Estimates, from a fitted model

For each compound: ML-estimated shear modulus [GPa]; ML-estimated thermal conductivity k [W m⁻¹ K⁻¹]; ML-estimated energy of formation [eV/atom]
Ru3Si, 120, 19, -0.27
MgCd2ZnS4, 21, 3.6, -1.05
MgSiO2.7S0.3, 59, 5.1, -3.03
Sc2B3C2, 80, 38, -0.66
Ag2Ga0.01Si0.99Se3, 13, 0.22, -0.33
Fe2B2Pt, 90, 13, -0.25
TiBi, 39, 3.9, -0.38
Sm4TiO8, 71, 1.6, -3.71
GdZn6AgBi3Sb2, 24, 1.3, -0.28
Fe2Ge8LaNd2V2, 56, 2.4, -0.57
Ba0.92Ni4Sb9.76Sn2.24, 42, 12, -0.31
Ca0.99Ni0.01O2H2, 21, 13, -2.04
RbSb2Cl7, 6.9, 0.55, -1.26
ZrW6, 120, 73, -0.04
ScCdCuSe3, 23, 1.2, -1.06
Sr2Fe0.36Co0.64TeO6, 56, 2.5, -2.29
Ba4Hf3S10, 36, 1.0, -2.12
Si0.06GeC0.94, 150, 140, 0.16
Nb4.5V0.5Ge3, 100, 10, -0.50
Ti0.94V0.06Te3O8, 40, 1.7, -1.66
GeSe2O4, 25, 3.4, -1.14
cubic CsCoH3 (Pm-3m), 14, 3.8, -0.17
CsMnO2, 23, 2.1, -1.93
SrHfP2O8, 47, 2.9, -3.18